crystal	space group	theory	result
Na2Sn(OH)6 (disodium tin hexahydroxide)	P-3, #147	ML-HSE06 hybrid DFT	electronic permittivity 2.5
KLiThS3	Cmcm, #63	ML-HSE06 hybrid DFT	electronic permittivity 4.2
Hf2MgAlZn2SbO11	R3, #146	ML-r2SCAN meta-GGA	electronic permittivity 4.0
CaSr2GaO4F	I4/mcm, #140	ML-r2SCAN meta-GGA	electronic permittivity 3.3
K2BaCaSb2	P4/mmm	ML-r2SCAN meta-GGA	electronic permittivity by r2SCAN 6.4
Sr2HfTiCd2O8	C2/c, #15	ML-HSE06 hybrid DFT	electronic permittivity 4.2
ScTa3N6	P6322	ML-r2SCAN meta-GGA	electronic permittivity by r2SCAN 11
Zn2GeSiP4	P1	ML-HSE06 hybrid DFT	electronic permittivity 9
MgNi7As16O56	P-6c2, #188	ML-HSE06 hybrid DFT	electronic permittivity 4.8
K2Ag2SnS4	Fddd	ML-HSE06 hybrid DFT	electronic permittivity 4.6
Cl2O5	P21/c, #14	ML-HSE06 hybrid DFT	electronic permittivity 2.7
MgZr2O6	Pmn21, #31	ML-HSE06 hybrid DFT	electronic permittivity 4.0
SrMg2Al2N4	Cm, #8	ML-r2SCAN meta-GGA	electronic permittivity by r2SCAN 4.8
Cs4NaGeO3(NH)(NH2)	P-1	ML-r2SCAN meta-GGA	electronic permittivity by r2SCAN 3.0
HgCd2S3	Cmc21, #36	ML-HSE06 hybrid DFT	electronic permittivity 5.8
SrMgGaAgSe4	I-42m, #121	ML-r2SCAN meta-GGA	electronic permittivity by r2SCAN 6.2
CsHg4InGa4Se6S6	P1	ML-r2SCAN meta-GGA	electronic permittivity by r2SCAN 6.4
AgAl2AsSe2	I-4m2, #119	ML-HSE06 hybrid DFT	electronic permittivity 6.4
Ca2Al2Se5	Ima2, #46	ML-r2SCAN meta-GGA	electronic permittivity by r2SCAN 5.6
Sr4MnBiTe	P312, #149	ML-r2SCAN meta-GGA	electronic permittivity by r2SCAN 9
Li(NH3)I	Cmc21, #36	ML-r²SCAN and r²SCAN+rVV10	electronic permittivity 2.8
SrSiP2	I-42d, #122	ML-r2SCAN meta-GGA	electronic permittivity by r2SCAN 8
Sr2GdCu2AlO7	Pmm2, #25	ML-HSE06 hybrid DFT	electronic permittivity 4.1
Sc2Ag6GePtO10	Cmc21, #36	ML-r2SCAN meta-GGA	electronic permittivity by r2SCAN 6.1
Ga3Al6Sb5As4	C2	ML-HSE06 hybrid DFT	electronic permittivity 10
RbK2YF6	P21/c, #14	ML-HSE06 hybrid DFT	electronic permittivity 1.9
NaOCN (sodium cyanate)	Pnma, #62	ML-r2SCAN meta-GGA	electronic permittivity 2.2
TlVF4·2H2O	C2/c	ML-HSE06 hybrid DFT	electronic permittivity 2.5
Ba3SrRu2O9	C2/c, #15	ML-HSE06 hybrid DFT	electronic permittivity 4.6
CaWO3	P21/c, #14	ML-r²SCAN+U and HSE06	electronic permittivity 6.8
Mn4ZnTeO10	P-1, #2	ML-HSE06 hybrid DFT	electronic permittivity 4.6
GaAl7Te12	Pm, #6	ML-r²SCAN and r²SCAN+rVV10	electronic permittivity 7.3